Note: every value here is a machine-learned estimate of the named method's result; none was calculated or measured. Some random noise has been added.

Density functional theory with ML-estimated r2SCAN puts the separation energy per unit area (after relaxation, impurity kept on the side that minimizes the energy) for Pb(001) on Al-ended 211 MAX-type Ti2AlN(0001) with C at an areal density of 4.2 nm^-2 where the two meet (remark: not checked against measurements) at 0.58 J/m2.
Question: For Al3Sc(111) deposited over S at a coverage of 0.75 ML on Ta2C(0001) (anti-CdI2 structure) (remark: this method has passed no lab check, and failed one on pairs that react), what is the relaxed separation work in ML-estimated r2SCAN+rVV10? Answer: 1.3 J/m².
The entry for the Cu(001)/calcite-type MgCO3(10-14) boundary decorated with 7.9 S atoms per square nanometre (remark: not checked against measurements) records the ML-estimated r2SCAN separation energy per unit area (after relaxation, impurity kept on the side that minimizes the energy) as about 0.0 J/m2.
ML-estimated r2SCAN+rVV10 puts the work of separation after relaxation for the Pt(111)/LaInO3(001) (orthorhombic perovskite structure) boundary decorated with O at an areal density of 12.3 nm^-2 (remark: this method failed a lab check: a work of adhesion's change between two substrates) at 1.0 J/m2.
Next is the interface between Pd(001) and B-ended Mo2B(001) (CuAl2 structure) containing 9.8 atoms of Al per square nanometre (remark: this method has passed no lab check, and failed one on pairs that react), where ML-estimated r2SCAN+rVV10 puts the work of separation (relaxed, with the impurity staying on whichever surface gives the lower energy) at 3.8 J/m2.
For Pd(111) bonded to A-type sesquioxide-type La2O3(0001) with a sheet density of 1.3e15 Cl atoms per cm² in between (remark: this method failed a lab check: a work of adhesion's change between two substrates), the work of separation at the ML-estimated r2SCAN+rVV10 level of theory is about 1.6 J/m2.
[ML-estimated r2SCAN] The work of adhesion (energy per area to part the interface into relaxed surfaces, leaving the impurity where the energy is lower) for a layer of Pt3Sn(111) on a substrate of Y2Si2O7(110) (thortveitite structure) with 1.3e15 H atoms per square centimetre sandwiched between them (remark: not checked against measurements) is about 0.4 J/m².
